# ML estimates for real and hypothetical materials (not first-principles results)

ML-GGA-PBEsol predicts that Co$_{2}$B (I4/mcm, no. 140) has an electrical resistivity at 300 K of 15 μΩ-cm.
ML-r²SCAN gives AlHf$_{3}$N$_{4}$ (Pm$\bar{3}$m, no. 221) an electrical resistivity at 300 K of 24 μΩ-cm.
ML-r²SCAN predicts that Zr$_{4}$BN$_{3}$ (Pm$\bar{3}$m, no. 221) has an electrical resistivity at 300 K of 23 μΩ-cm.
ML-GGA-PBEsol predicts that CeAgAs2 (P4/nmm) has an electrical resistivity at 300 K of 36 μΩ-cm.
ML-r²SCAN gives ZrAgGa (P$\bar{6}$2m, no. 189) an electrical resistivity at 300 K of 66 μΩ-cm.
ML-r²SCAN gives Mg$_{6}$PtIn$_{3}$ (Pnnm, no. 58) an electrical resistivity at 300 K of 17 μΩ-cm.
ML-GGA-PBEsol gives CoFeSe$_{3}$ (R3c, no. 161) an electrical resistivity at 300 K of 85 μΩ-cm.
ML-r²SCAN predicts that CaLi (Cmcm) has an electrical resistivity at 300 K of 13 μΩ-cm.
ML-r²SCAN gives AuSb$_{2}$P (Pmm2, no. 25) an electrical resistivity at 300 K of 17 μΩ-cm.
ML-r²SCAN gives Mg$_{10}$TiTl$_{2}$V$_{2}$Ir$_{12}$ (P1, no. 1) an electrical resistivity at 300 K of 23 μΩ-cm.
ML-GGA-PBEsol gives Nb3Ge4 (I4/mmm) an electrical resistivity at 300 K of 43 μΩ-cm.
ML-r²SCAN gives Ca$_{2}$Zn$_{4}$Ga$_{3}$ (Cmce, no. 64) an electrical resistivity at 300 K of 27 μΩ-cm.